Machine-learning estimates, not calculations

Ti(0001) [P63/mmc]/NbAs(001) [I41md] | estimated r²SCAN+rVV10 | work of separation W_sep 4.81 J m⁻²
Ca(111) [Fm-3m]/CuInS2(101) [I-42d] | estimated r²SCAN+rVV10 (remark: this method failed a lab check: work of separation) | work of separation W_sep 2.22 J m⁻²
SrHg(100) [Pm-3m]/CaMgC2O6(10-14) [R-3] | estimated r²SCAN+rVV10 (remark: this method failed a lab check: work of separation) | work of separation W_sep 0.68 J m⁻²
Fm-3m ScSe(100) on P21/m PbTi3O7(001) | estimated r²SCAN+rVV10 (remark: this method failed a lab check: work of separation) | work of separation W_sep 1.38 J m⁻²
Co(0001) on a wurtzite-structured GaN(10−10) substrate | estimated r²SCAN+rVV10 (remark: this method failed its lab check) | work of separation W_sep 2.42 J m⁻²
P63/mmc AuSn(0001) on P21/c BaO2H2(001) | estimated r²SCAN+rVV10 (remark: this method failed a lab check: work of separation) | work of separation W_sep 0.56 J m⁻²
P-3m1 SrZn2P2(0001) on P-3m1 La2O2S(0001) | estimated r²SCAN+rVV10 | work of separation W_sep 1.57 J m⁻²
VIr3(100) [Pm-3m]/CaWO4(101) [I41/a] | estimated r²SCAN+rVV10 (remark: this method failed a lab check: work of separation) | work of separation W_sep 1.13 J m⁻²
Fm-3m Ac(111) on F-43m BN(110) | estimated r²SCAN+rVV10 (remark: this method failed a lab check: work of separation) | work of separation W_sep 1.43 J m⁻²
Fm-3m Pt(100) on R-3m YOF(01-12) | estimated r²SCAN+rVV10 (remark: this method failed a lab check: work of separation) | work of separation W_sep 1.07 J m⁻²
Li(110) on a rhombohedral oxyfluoride-structured YOF(0001) substrate | estimated r²SCAN+rVV10 (remark: this method failed a lab check: a work of adhesion's change between two substrates) | work of separation W_sep 0.69 J m⁻²
Hf5Ge3(0001) [P63/mcm]/SrMg2As2(0001) [P-3m1] | estimated r²SCAN+rVV10 (remark: this method failed a lab check: work of separation) | work of separation W_sep 2.19 J m⁻²
Ir2Si(100) [Pnma]/Ge(100) [Fd-3m] | estimated r²SCAN+rVV10 (remark: this method failed a lab check: work of separation) | work of separation W_sep 4.09 J m⁻²
P63/mcm Hf5Si3(10-10) on Cmcm CrB(111) | estimated r²SCAN+rVV10 | work of separation W_sep 4.29 J m⁻²
F-43m AlAs(110) on P3121 BeF2(10-11) | estimated r²SCAN+rVV10 | work of separation W_sep 0.53 J m⁻²
NbSb2(20-1) [C2/m]/CoSi(110) [P213] | estimated r²SCAN+rVV10 | work of separation W_sep 1.67 J m⁻²